Surrogate-model predictions

* P2₁3 PtAl (100) on a Pnma ZrPtGe (001) substrate: ML-r2SCAN+rVV10 work of separation 2.7 J m⁻²
* I4/mmm TiAl₃ (112) on a Pnma HfSi (210) substrate: ML-r2SCAN+rVV10 work of separation 3.1 J m⁻²
* P6₃/mmc Hf₃Al₃C₅ (0001) on a P6/mmm AlB₂ (10-12) substrate: ML-r2SCAN+rVV10 work of separation 2.3 J m⁻²
* I4/mcm CsN₃ (110) on an I-42m Ag₂BaGeS₄ (110) substrate: ML-r2SCAN+rVV10 work of separation 0.6 J m⁻²
* Fdd2 Y₃Ge₅ (001) on a Pm-3m BaZrO₃ (100) substrate: ML-r2SCAN+rVV10 (remark: this method failed a lab check: work of separation) work of separation 1.2 J m⁻²
* P3₁21 Se (10-10) on an Amm2 BaTiO₃ (010) substrate: ML-r2SCAN+rVV10 work of separation 0.3 J m⁻²
* Im-3m Mo (110) on a P6/mmm ThIr₅ (0001) substrate: ML-r2SCAN+rVV10 work of separation 5.8 J m⁻²
* P6₃/mmc Os (0001) on a Pm-3m ErMg (111) substrate: ML-r2SCAN+rVV10 work of separation 3.6 J m⁻²
* Pnma LaScO3(001) on C2/m Gd3BiO3(100): ML-r2SCAN+rVV10 work of separation 1.8 J m⁻²
* Ta (110)–HfSiO₄ (100) interface: ML-r2SCAN+rVV10 (remark: this method failed a lab check: a work of adhesion's change between two substrates) work of separation 1.6 J m⁻²
* Fm-3m NiSi₂ (110) on a R-3m PdCoO₂ (01-12) substrate: ML-r2SCAN+rVV10 work of separation 2.1 J m⁻²
* P6/mmm LaGa2(10-12) on Pm-3m RuAl(110): ML-r2SCAN+rVV10 work of separation 3 J m⁻²
* Fm-3m DyH₂ (111) on a P3₂21 SiO₂ (10-10) substrate: ML-r2SCAN+rVV10 (remark: this method failed a lab check: work of separation) work of separation 2.7 J m⁻²
* R-3m PtCoO₂ (0001) on a P4₁2₁2 SiO₂ (001) substrate: ML-r2SCAN+rVV10 (remark: this method failed a lab check: work of separation) work of separation 2.9 J m⁻²
* P63mc Ru7B3(10-10) on Pm-3m YZn(100): ML-r2SCAN+rVV10 work of separation 4.6 J m⁻²
* R-3m Ba₂NF (0001) on a Fm-3m CdF₂ (111) substrate: ML-r2SCAN+rVV10 work of separation 1.3 J m⁻²
* Pm-3n Nb3Ge(100) on P-62m TaN(10-11): ML-r2SCAN+rVV10 work of separation 3.9 J m⁻²
* Pm-3m TiRu(100) on R-3 CrCl3(0001): ML-r2SCAN+rVV10 (remark: this method failed a lab check: work of separation) work of separation 1.1 J m⁻²
* Ag(111) on Si2N2O(110) (sinoite structure): ML-r2SCAN+rVV10 (remark: this method failed its lab check) work of separation 1.2 J m⁻²
* R-3 Mo₃Te₄ (01-12) on a Fd-3m Ge (110) substrate: ML-r2SCAN+rVV10 (remark: this method failed a lab check: work of separation) work of separation 0.8 J m⁻²
* Hf (0001)–N-terminated Ti₃AlN (111) interface: ML-r2SCAN+rVV10 (remark: this method has passed no lab check, and failed one on pairs that react) work of separation 4.2 J m⁻²
* P6₃/mmc Ti₂AlN (10-10) on a P4/mmm NbRu (110) substrate: ML-r2SCAN+rVV10 work of separation 2.6 J m⁻²
* Pm-3m HoMg(110) on Ia-3 Dy2O3(110): ML-r2SCAN+rVV10 (remark: this method failed a lab check: work of separation) work of separation 2 J m⁻²
* La (001)–B-terminated MgB₂ (10−14) interface: ML-r2SCAN+rVV10 (remark: this method has passed no lab check, and failed one on pairs that react) work of separation 2.6 J m⁻²
* Pnma Co₂Si (001) on an I4/mmm Sr₂ZnN₂ (001) substrate: ML-r2SCAN+rVV10 (remark: this method failed a lab check: work of separation) work of separation 2.1 J m⁻²
* P6₃/mcm Ti₅Si₃ (10-11) on a P6₃/m Sr₃GaN₃ (10-11) substrate: ML-r2SCAN+rVV10 (remark: this method failed a lab check: work of separation) work of separation 2.5 J m⁻²
* Pm-3m YAg (100) on a Pm-3n V₃Sb (111) substrate: ML-r2SCAN+rVV10 work of separation 3.1 J m⁻²
* P4/mcc NbTe₄ (100) on a P4₂/mnm SnO₂ (110) substrate: ML-r2SCAN+rVV10 (remark: this method failed a lab check: work of separation) work of separation 0.6 J m⁻²
* Pnnm RuSb₂ (110) on a Pnma CaSnO₃ (001) substrate: ML-r2SCAN+rVV10 work of separation 0.8 J m⁻²
* Cmcm ZrSi (010) on an Im-3m Ir₃Ge₇ (100) substrate: ML-r2SCAN+rVV10 work of separation 2.3 J m⁻²
* P6/mmm TiB2(0001) on Fm-3m Co(100): ML-r2SCAN+rVV10 work of separation 5.6 J m⁻²
* Pm-3m HoTl (110) on a P-6m2 MoC (10-10) substrate: ML-r2SCAN+rVV10 work of separation 3.2 J m⁻²